Values estimated by a neural network (not first-principles results)

Formula & Space group & Case & Functional & Remark & Result \\
\hline
tetragonal BeGa₂SiN₄ & I4̄2m & N self-interstitial (Nᵢ) & ML-r²SCAN with HSE06 band edges & further charges may be stable & transition level above valence band (0/-1) 2.96 eV \\
In₀.₂₅Al₀.₇₅As₀.₄₃₇₅Sb₀.₅₆₂₅/InAlAs (In content 93.75%) interface, coherently strained to (001)-oriented GaSb & - & - & ML-HSE06 + spin-orbit coupling & this method failed a lab check & hole barrier from the first layer into the second 0.12 eV \\
stack with a mixed oxide of uranium (75%) and beryllium (25%) between amorphous SiO₂ and amorphous HfO₂ & - & - & ML-r2SCAN & a learned potential made the glass; this method failed a lab check; the HfO2 is largely crystalline & threshold shift -0.142 V \\
monoclinic AuGaS₂ & Cc & interstitial H (Hᵢ), in the growth that favours it most & ML-r²SCAN with HSE06 band edges & further charges may be stable & formation energy with Fermi level in mid gap 1.67 eV \\
Tl(0001)/single-layer SnS contact & - & - & ML-r²SCAN+rVV10 with HSE06 band edges & this method failed a lab check & electron barrier 0.63 eV \\
amorphous SiO2/HfO2 with an oxide layer of 75% V and 25% Th & - & - & ML-r2SCAN & a learned potential made the glass; this method failed a lab check; the HfO2 is largely crystalline & threshold shift -0.238 V \\
cubic NbFeRuAl & F4̄3m & - & ML-r2SCAN & - & electronic permittivity 31.7 \\
tetragonal NdRh₂Ge₂ & P4/nmm & - & ML-r2SCAN & - & shear modulus 47.3 GPa \\
SrZr0.5Sn0.5O3/K0.5Na0.5TaO3 on Ba0.5Sr0.5TiO3(001) & - & - & an ML model of a dielectric-dependent hybrid + spin-orbit coupling & this method failed a lab check & hole barrier from the first layer into the second -0.45 eV \\
non-crystalline La-Hf-Ti-O (cation ratio La:Hf:Ti = 53:26:21) & - & - & ML-r²SCAN with HSE06's shift & a learned potential made the glass; this method failed a lab check & estimated Tauc gap 4.67 eV \\
non-crystalline indium-germanium-antimony (13 at.% In, 14 at.% Ge and 73 at.% Sb) & - & - & ML-r²SCAN+rVV10 & a learned potential made the glass & Young's modulus 38.1 GPa \\
trigonal RaMg₂N₂ & P3̄m1 & Mg self-interstitial (Mgᵢ), in the growth that favours it most & ML-r²SCAN with HSE06 band edges & further charges may be stable & formation energy with Fermi level in mid gap 1.58 eV \\